Surrogate-model predictions

compound & functional & remark & work of separation [J/m²] \\
\hline
Fm-3m TaN(100) on P4/mcc TaTe4(100) & surrogate r²SCAN+rVV10 & - & 1.04 \\
P63/mmc NiSb(0001) on Pm-3m TiIr3(110) & surrogate r²SCAN+rVV10 & - & 4.25 \\
orthorhombic BiNbO4(010) with a marcasite-type OsSb2(010) overlayer & surrogate r²SCAN+rVV10 & - & 0.71 \\
Ce(111)/N-terminated ε-Fe2N-structured Ta2N(0001) interface & surrogate r²SCAN+rVV10 & this method has passed no lab check, and failed one on pairs that react & 3.49 \\
rhombohedral SrSn2As2(0001) with a tetragonal CoPt(100) overlayer & surrogate r²SCAN+rVV10 & - & 2.12 \\
F-43m YPtSb(110) on I4/mmm Na2HgO2(001) & surrogate r²SCAN+rVV10 & - & 0.91 \\
cubic BeS(100) with a body-centered cubic Na(110) overlayer & surrogate r²SCAN+rVV10 & this method failed a lab check: work of separation & 0.87 \\
cubic InSb(110) with a B2 ThTe(110) overlayer & surrogate r²SCAN+rVV10 & this method failed a lab check: work of separation & 1.08 \\